Estimates for ideal, clean interfaces

Within estimated r²SCAN+rVV10, Fddd TiSi2(111) on Pm-3m YAg(111) is found to have a work of separation per unit area of 2.56 J m-2.